Al<sub>2</sub>CrSi<sub>4</sub>MoW<sub>2</sub> (space group No. 63) was studied in ML-r²SCAN, where its G equals 155 GPa. Within ML-r²SCAN, SrBFeTaO<sub>6</sub> (space group No. 7) is found to have a G of 60 GPa. Mg2Ba3SiO4(PO4)2 (space group I41/acd) was studied in ML-r2SCAN+rVV10, where its G equals 57 GPa. Be<sub>2</sub>TaC<sub>2</sub> (space group No. 164) was studied in ML-r²SCAN, where its G equals 237 GPa.